1. Zn$_{0.625}$Cd$_{0.375}$S$_{0.625}$Se$_{0.375}$/AlP interface on In$_{0.25}$Ga$_{0.75}$P(001): ML-HSE06 with spin–orbit coupling (remark: this method failed a lab check) valence band step from AlP to Zn$_{0.625}$Cd$_{0.375}$S$_{0.625}$Se$_{0.375}$ -0.24 eV
2. InCrF$_6$ (R$\bar{3}$), (101) face: ML-r²SCAN+U ionization potential (IP) 7.80 eV
3. LiMg$_2$AlSe$_4$ (I$\bar{4}$2m), substitutional Bi impurity at the Se site (Bi$_\text{Se}$): ML-DD-RSH-CAM (remark: further charges may be stable) (0/−) CTL above the VBM 2.85 eV
4. Ti$_{18}$ZnIn$_2$Pd$_{36}$ (Amm2): ML-r2SCAN Drude plasma frequency 2.04 eV
5. Cs$_2$HfWO$_6$ (Fm$\bar{3}$m): ML-r2SCAN valence-band hole effective mass 2.38 m₀
6. amorphous B$_{48}$Se$_{22}$Ga$_{20}$S$_{10}$: ML-r2SCAN (remark: a learned potential made the glass) zero-frequency dielectric constant 12.4
7. ordered BaCd$_{0.5}$Hg$_{0.5}$I$_4$ (P$\bar{1}$): ML-r²SCAN+rVV10 modulus of rigidity 6.4 GPa
8. PdTe$_2$/1L MoSi$_2$N$_4$ junction: ML-r²SCAN+rVV10 with HSE06 band edges (remark: this method failed a lab check) electron Schottky barrier 1.09 eV
9. AgMg(110)/Al$_2$O$_3$(100) (β-gallia structure) interface: ML-r²SCAN+rVV10 (remark: this method failed a lab check) ideal work of separation (W$_{sep}$) 0.47 J m-2
10. monolayer ZrSe2 on In(001): ML-r²SCAN+rVV10 with HSE06 band edges (remark: this method failed a lab check) electron Schottky barrier 0.24 eV
11. BaRuTaO$_6$ (P4$_2$nm): ML-r2SCAN estimated electronic band gap 0.90 eV
12. BaSr$_2$TlO$_4$F (I4/mcm), missing F atom (v$_\text{F}$): ML-r²SCAN with HSE06 band edges (remark: further charges may be stable) (0/−) CTL above the VBM 3.22 eV